To the reader: each result here is what a machine-learned model estimates the named functional would give, not a calculation or measurement. Some random noise has been added.

The ML-r2SCAN meta-GGA number for the relaxed separation energy per unit area of the Ga(010)-on-Ta-ended TaN(10-11) (tungsten carbide type) interface carrying boron at an areal density of 8.2 nm^-2 (remark: not checked against measurements) is 2.32 J/m^2.
[ML-r2SCAN meta-GGA] The impurity-modified work of separation for Mo(110) deposited over aluminum at a coverage of 1/2 ML on C-ended ζ-Fe2N-type W2C(110) (remark: not checked against measurements) is about 3.29 J/m^2.
Within the ML-r2SCAN meta-GGA approximation, the relaxed film-substrate work of separation for Ni(111) in contact with rhombohedral trifluoride-type AlF3(11-20) across an interface containing 7.2e14 atoms/cm² of zirconium (remark: not checked against measurements) takes the value 0.9 J/m^2.
The ML-r2SCAN+rVV10 value of the relaxed separation work for the interface between Rh(111) and calcite-type CaCO3(10-14) containing silicon at 0.38 monolayer coverage (remark: this method failed a lab check: a work of adhesion's change between two substrates) is about 0.41 J/m^2.
Entry for the Ag(111)/rutile-type IrO2(100) interface with sulfur at a coverage of 0.80 ML (remark: this method has passed no lab check, and failed one on pairs that react): ML-r2SCAN+rVV10 interfacial work of separation = 1.6 J/m^2.
With ML-r2SCAN+rVV10, the relaxed work of separation for Pt(001)/delafossite-type PtCoO2(01-12) with 4.3 titanium atoms per square nanometre between film and substrate (remark: this method has passed no lab check, and failed one on pairs that react) is 3.0 J/m^2.
Method: ML-r2SCAN+rVV10; property: interfacial work of separation (both surfaces relaxed, impurity retained by the one that binds it more strongly); structure: Au(111) in contact with Co-ended FeSi-type CoSi(111) across an interface containing 7.0e14 atoms/cm² of sulfur (remark: this method has passed no lab check, and failed one on pairs that react); value: about 0.6 J/m^2.
Modelling the interface between Ru(0001) and HfO2(001) (tetragonal zirconia type) containing 6.5 atoms/nm² of fluorine (remark: not checked against measurements) with ML-r2SCAN meta-GGA, one finds that the work of separation (relaxed separated slabs minus the joined interface, per unit area, with the impurity on its preferred side) is 1.88 J/m^2.
Checked the ML-r2SCAN+rVV10 relaxed separation energy per unit area for an overlayer of W(110) on rock salt-type CaO(110) with 1.4e15 atoms/cm² of oxygen at the buried interface (remark: this method failed a lab check: a work of adhesion's change between two substrates) and got 1.90 J/m^2.
For Al3Sc(111) in contact with Sn-ended 211 MAX-type Zr2SnC(0001) across an interface containing 7.1e14 boron atoms per square centimetre (remark: not checked against measurements), the relaxed separation energy per unit area expected from ML-r2SCAN meta-GGA is about 1.5 J/m^2.
The ML-r2SCAN+rVV10 functional places the film-substrate work of separation (including relaxation, with the impurity remaining on the surface where it is more stable) for the Pt(001)/delafossite-type PdCoO2(01-12) interface with magnesium at a coverage of 2/3 ML (remark: this method has passed no lab check, and failed one on pairs that react) at 2.6 J/m^2.
The short answer is that the ML-r2SCAN+rVV10 film-substrate work of separation (including relaxation, with the impurity remaining on the surface where it is more stable) for the TiN(001)/fluorite-type CaF2(110) junction incorporating 3.6e14 atoms/cm² of manganese (remark: this method failed a lab check: a work of adhesion's change between two substrates) is 0.90 J/m^2.
The short answer is that the ML-r2SCAN+rVV10 work of separation for Cu(001) on TaN(110) (rock salt type) with an amount of chlorine equivalent to 1/2 ML where the two meet (remark: this method has passed no lab check, and failed one on pairs that react) is 1.1 J/m^2.
With ML-r2SCAN+rVV10, the relaxed separation work for the W(110)/cubic perovskite-type SrMoO3(110) interface after the addition of 9.0e14 atoms/cm² of boron (remark: this method has passed no lab check, and failed one on pairs that react) is 2.5 J/m^2.
For NiAl(110) on anti-rutile-type Ti2N(110) with 1/2 ML of hydrogen between them (remark: this method has passed no lab check, and failed one on pairs that react), we find the ML-r2SCAN+rVV10 impurity-modified work of separation to be about 1.5 J/m^2.
For a film of W(110) on FeSi-type RhSi(001) with 0.42 ML of carbon at the interface (remark: this method has passed no lab check, and failed one on pairs that react), the relaxed work of adhesion expected from ML-r2SCAN+rVV10 is 2.88 J/m^2.
